ML-DFT-r2SCAN predicts that the (0 1 1) surface of Zn3Ti3SiO11 in Fddd (from the bulk band edges) has an IP of 7.20 eV.
ML-r2SCAN+rVV10 gives the (0001) surface of Bi2Ca2Te5 in P-3m1 (from the bulk band edges) an IP of 5.41 eV.
ML-r2SCAN+rVV10 predicts that the (2 0 1) surface of Dy2CaTe4 in C2/m (from the bulk band edges) (remark: 4f levels left out) has an IP of 5.34 eV.
ML-DFT-r2SCAN predicts that the (1 1 0) surface of Rh6Pt3Ba2O17 in C2 (from the bulk band edges) has an IP of 4.60 eV.
ML-DFT-HSE06 predicts that the (1 0 3) surface of CuLaBaSe3 in Pnma (from the bulk band edges) has an IP of 4.91 eV.
ML-DFT-HSE06 predicts that the (1 0 2) surface of MoCaON2 in Pmc21 (from the bulk band edges) has an IP of 6.21 eV.
ML-DFT-HSE06 predicts that the (21-31) surface of Ga6MoO12 in R-3 (from the bulk band edges) has an IP of 8.57 eV.
ML-DFT-r2SCAN gives the (0 0 1) surface of WLaSbO6 in P212121 (from the bulk band edges) an IP of 7.36 eV.
ML-DFT-HSE06 gives the (0 1 1) surface of TaNaO3 in Pnma (from the bulk band edges) an IP of 7.54 eV.
ML-DFT-r2SCAN predicts that the (1 1 -2) surface of V2HgO6 in C2/m (from the bulk band edges) has an IP of 7.56 eV.
ML-DFT-HSE06 gives the (10-11) surface of ZnRa3O4 in R-3c (from the bulk band edges) an IP of 3.95 eV.
ML-DFT-HSE06 gives the (100) surface of SrBi6O4(NbO4)4 in P-1 (from the bulk band edges) an IP of 6.85 eV.
ML-DFT-HSE06 gives the (0 0 1) surface of NiAmB3O7 in Cmme (from the bulk band edges) an IP of 7.52 eV.
ML-DFT-HSE06 gives the (0001) surface of SnNiLa2O6 in R-3 (from the bulk band edges) an IP of 5.31 eV.
ML-DFT-r2SCAN predicts that the (01-12) surface of LiAuF6 in R-3 (from the bulk band edges) has an IP of 10.13 eV.
ML-DFT-r2SCAN predicts that the (01-12) surface of MoAlO3 in R-3 (from the bulk band edges) has an IP of 5.10 eV.
ML-DFT-HSE06 predicts that the (0 1 0) surface of PbZrCaBaO6 in Cm (from the bulk band edges) has an IP of 6.93 eV.
ML-DFT-r2SCAN gives the (1 1 0) surface of C6H9NO4 in P212121 (from the bulk band edges) an IP of 6.40 eV.
ML-DFT-HSE06 predicts that the (0 0 1) surface of Sr3Se2O in Immm (from the bulk band edges) has an IP of 4.70 eV.
ML-DFT-r2SCAN gives the (1 0 1) surface of keutschite (Cu2AgAsS4) (from the bulk band edges) an IP of 5.20 eV.
ML-DFT-HSE06 gives the (1 0 -1) surface of CaAsO3 in P-1 (from the bulk band edges) an IP of 6.80 eV.
ML-DFT-HSE06 gives the (2 1 2) surface of Hf2Mn2Ba4O11 in P42/mmc (from the bulk band edges) an IP of 4.40 eV.
ML-DFT-HSE06 gives the (0 1 1) surface of CH5MnO4P in Pnma (from the bulk band edges) an IP of 5.67 eV.
ML-DFT-HSE06 predicts that the (3 3 1) surface of K2O in Fm-3m (from the bulk band edges) has an IP of 2.84 eV.